Machine-learning estimates, not calculations

Q: What does ML-r2SCAN+rVV10 give for Cmcm LaRh(001) on P63/mmc InGaO3(0001) (remark: this method failed a lab check: work of separation)?
A: The work of separation is 3.56 J m⁻².

Q: What does ML-r2SCAN+rVV10 give for I-43m Li3NbO4(110) on Pm-3m BaZrO3(110)?
A: The work of separation is 0.9 J m⁻².

Q: What does ML-r2SCAN+rVV10 give for R-3m RbLaSe2(10-14) on Fd-3m C(110)?
A: The work of separation is 0.81 J m⁻².

Task: estimate the ML-r2SCAN+rVV10 result for Pmn21 Ag3PS4(100) on Pnma BaH2(001).
Answer: work of separation 1.12 J m⁻²

Q: What does ML-r2SCAN+rVV10 give for P-3m1 Ni2In3(0001) on Fd-3m LuIr2(111)?
A: The work of separation is 2.84 J m⁻².

Q: What does ML-r2SCAN+rVV10 give for Fm-3m VN(100) on Pa-3 PtP2(100) (remark: this method failed a lab check: work of separation)?
A: The work of separation is 2.03 J m⁻².

Q: What does ML-r2SCAN+rVV10 give for P-31m Ta2N(0001) on Pm-3m NdHg(111)?
A: The work of separation is 3.32 J m⁻².

Q: What does ML-r2SCAN+rVV10 give for P63/mmc Co(0001) on P42/mnm CoGa3(001)?
A: The work of separation is 3.19 J m⁻².

Task: estimate the ML-r2SCAN+rVV10 result for P4/nmm LaCuOSe(102) on Fm-3m KH(100).
Answer: work of separation 0.55 J m⁻²

Task: estimate the ML-r2SCAN+rVV10 result for Pm-3m CuAu3(110) on Pna21 BiInO3(100) (remark: this method failed a lab check: work of separation).
Answer: work of separation 1.45 J m⁻²

Task: estimate the ML-r2SCAN+rVV10 result for I4/mmm La2O2Te(103) on Fm-3m Li2Se(110).
Answer: work of separation 0.67 J m⁻²

Task: estimate the ML-r2SCAN+rVV10 result for P63/mmc Ru(0001) on P-3m1 Ho2O2Se(0001) (remark: this method failed a lab check: work of separation).
Answer: work of separation 1.65 J m⁻²

Q: What does ML-r2SCAN+rVV10 give for Fm-3m MgO(100) on Pm-3m K3AuO(110)?
A: The work of separation is 0.55 J m⁻².

Q: What does ML-r2SCAN+rVV10 give for Pm-3m Ni3Si(111) on I4/mmm MoSi2(101)?
A: The work of separation is 4.09 J m⁻².

Task: estimate the ML-r2SCAN+rVV10 result for Fm-3m ScS(100) on R-3m Ba2NF(10-14) (remark: this method failed a lab check: work of separation).
Answer: work of separation 0.87 J m⁻²

Task: estimate the ML-r2SCAN+rVV10 result for Pm-3m LaMg(100) on Pm-3m HfIr3(111).
Answer: work of separation 3.32 J m⁻²

Q: What does ML-r2SCAN+rVV10 give for Pm-3m MgAg(111) on P42/mnm SnO2(100) (remark: this method failed a lab check: work of separation)?
A: The work of separation is 2.06 J m⁻².

Q: What does ML-r2SCAN+rVV10 give for Pm-3m YbHg(110) on C2/m CuAl(11-2)?
A: The work of separation is 2.48 J m⁻².

Task: estimate the ML-r2SCAN+rVV10 result for P63/mmc NiAs(10-11) on I4/mmm Bi2O2Te(101) (remark: this method failed a lab check: work of separation).
Answer: work of separation 1.01 J m⁻²

Q: What does ML-r2SCAN+rVV10 give for I4/mcm Hf2Ge(101) on P63/mmc Er(10-10)?
A: The work of separation is 2.75 J m⁻².

Task: estimate the ML-r2SCAN+rVV10 result for R-3m RbSmO2(0001) on I41/amd TbPO4(100).
Answer: work of separation 0.54 J m⁻²

Task: estimate the ML-r2SCAN+rVV10 result for Cmcm NiB(111) on Fm-3m Al(110).
Answer: work of separation 2.27 J m⁻²

Task: estimate the ML-r2SCAN+rVV10 result for F-43m GaP(111)B on P63/mmc Li3As(10-10).
Answer: work of separation 1.09 J m⁻²

Task: estimate the ML-r2SCAN+rVV10 result for R-3m RbNdO2(10-14) on C2/c CaAl4O7(110).
Answer: work of separation 1.68 J m⁻²

Q: What does ML-r2SCAN+rVV10 give for P4/mmm Ba2Nb5O9(001) on Fm-3m PbS(100) (remark: this method failed a lab check: work of separation)?
A: The work of separation is 1.3 J m⁻².

Task: estimate the ML-r2SCAN+rVV10 result for Fm-3m LaMg3(110) on Ia-3 Dy2O3(110) (remark: this method failed a lab check: work of separation).
Answer: work of separation 1.57 J m⁻²

Q: What does ML-r2SCAN+rVV10 give for Pt-terminated PtCoO2(0001) (delafossite structure) with a Tl(0001) overlayer (remark: this method has passed no lab check, and failed one on pairs that react)?
A: The work of separation is 3.24 J m⁻².

Q: What does ML-r2SCAN+rVV10 give for I4mm BaSrTi2O6(110) [perovskite (100)] on Pm-3m BaSnO3(100)?
A: The work of separation is 2.88 J m⁻².

Task: estimate the ML-r2SCAN+rVV10 result for I4/mmm TaNi2(110) on P-6m2 GaSe(0001) (remark: this method failed a lab check: work of separation).
Answer: work of separation 0.82 J m⁻²

Task: estimate the ML-r2SCAN+rVV10 result for Mo2B(101) (CuAl2 structure) with an AgMg(110) overlayer (remark: this method has passed no lab check, and failed one on pairs that react).
Answer: work of separation 2.79 J m⁻²

Task: estimate the ML-r2SCAN+rVV10 result for Fd-3m ScNi2(111) on P4/mmm MnPt(110).
Answer: work of separation 4.05 J m⁻²

Q: What does ML-r2SCAN+rVV10 give for R-3c Ni3C(11-23) on I4/mmm VNi3(001)?
A: The work of separation is 5.51 J m⁻².